{"compound": "Lu₅Si₃/gallium antimonide (110) interface", "method": "ML-r²SCAN", "specific interface energy γ_i [J/m^2]": 0.04}
{"compound": "Ba-Sn-Ga compound BaSn₄Ga", "space_group": "Cmcm", "method": "ML-r²SCAN", "estimated energy band gap [eV]": 0.00}
{"compound": "BaZnOS", "space_group": "P3m1", "method": "ML-r²SCAN", "effective mass of electrons [m0]": 0.28}
{"compound": "cadmium(101̄0)/1L platinum diselenide junction", "method": "ML-r²SCAN+rVV10 with HSE06 band edges", "remark": "this method failed a lab check", "electron barrier height [eV]": 0.68}